Compound, Functional, Remark, Result
Si0.0625Ge0.9375/Si0.75Ge0.25 on Ge(001), ML-HSE06 + spin-orbit coupling, this method failed a lab check, conduction band offset of Si₀.₇₅Ge₀.₂₅ with respect to Si₀.₀₆₂₅Ge₀.₉₃₇₅ -0.6 eV
In0.1875Ga0.8125As0.5625P0.4375/Al0.375Ga0.625As on GaAs(001), ML-HSE06 + spin-orbit coupling, this method failed a lab check, conduction band offset of Al₀.₃₇₅Ga₀.₆₂₅As with respect to In₀.₁₈₇₅Ga₀.₈₁₂₅As₀.₅₆₂₅P₀.₄₃₇₅ 0.3 eV
Al₀.₈₇₅Ga₀.₁₂₅As₀.₅₆₂₅P₀.₄₃₇₅/Mg₀.₈₇₅Hg₀.₁₂₅Se heterojunction (substrate: ZnSe(110)), ML-HSE06 + spin-orbit coupling, this method failed a lab check, conduction band offset of Hg₀.₁₂₅Mg₀.₈₇₅Se with respect to Al₀.₈₇₅Ga₀.₁₂₅As₀.₅₆₂₅P₀.₄₃₇₅ -0.2 eV
In₀.₃₇₅Al₀.₆₂₅As₀.₄₃₇₅Sb₀.₅₆₂₅/CdTe₀.₃₇₅S₀.₆₂₅ heterojunction (substrate: InP(001)), ML-HSE06 + spin-orbit coupling, this method failed a lab check, conduction band offset of CdS₀.₆₂₅Te₀.₃₇₅ with respect to In₀.₃₇₅Al₀.₆₂₅As₀.₄₃₇₅Sb₀.₅₆₂₅ -0.9 eV